Approximate values from a learned model (not first-principles results).

We ran ML-r2SCAN+rVV10 on non-crystalline Si₁₇.₉Zr₁₀.₄Sr₇.₅O₆₄.₂ (remark: a learned potential made the glass) and found that its formation energy per atom is -3.27 eV/atom.

When non-crystalline Pb₂₀.₁La₁₆.₂Hf₆.₄O₅₇.₃ is calculated with ML-r2SCAN+rVV10 (remark: a learned potential made the glass), the formation energy per atom is -2.68 eV/atom.

When amorphous Ag19In17Se64 is calculated with ML-r2SCAN+rVV10 (remark: a learned potential made the glass), the formation energy per atom is -0.21 eV/atom.

We ran ML-r2SCAN+rVV10 on non-crystalline Ta₂₂.₆Al₈.₄O₆₉ (remark: a learned potential made the glass) and found that its formation energy per atom is -3.06 eV/atom.

We ran ML-r2SCAN+rVV10 on non-crystalline Lu–Al–W–O–N (25.9 at.% Lu, 9.2 at.% Al, 6.7 at.% W, 29.1 at.% O and 29.1 at.% N) (remark: a learned potential made the glass) and found that its formation energy per atom is -2.40 eV/atom.

We ran ML-r2SCAN+rVV10 on non-crystalline SnAsSb (atomic ratio Sn:As:Sb = 16:60:24) (remark: a learned potential made the glass) and found that its formation energy per atom is 0.04 eV/atom.

When a-FeGaTiB (atomic ratio Fe:Ga:Ti:B = 62:11:11:16) is calculated with ML-r2SCAN (remark: a learned potential made the glass), the formation energy per atom is -0.04 eV/atom.

We ran ML-r2SCAN on a-CoNbTa (atomic ratio Co:Nb:Ta = 86:10:4) (remark: a learned potential made the glass) and found that its formation energy per atom is 0.09 eV/atom.

When amorphous Sn68Ga25In7 oxide is calculated with ML-r2SCAN+rVV10 (remark: a learned potential made the glass), the formation energy per atom is -1.80 eV/atom.

When non-crystalline GeSbTeSe (atomic ratio Ge:Sb:Te:Se = 13:6:41:40) is calculated with ML-r2SCAN+rVV10 (remark: a learned potential made the glass), the formation energy per atom is -0.03 eV/atom.

We ran ML-r2SCAN+rVV10 on amorphous Ti50Hf50 oxynitride with 35% N (remark: a learned potential made the glass) and found that its formation energy per atom is -2.83 eV/atom.

When non-crystalline NbSbTeSe (atomic ratio Nb:Sb:Te:Se = 15:29:32:24) is calculated with ML-r2SCAN+rVV10 (remark: a learned potential made the glass), the formation energy per atom is -0.23 eV/atom.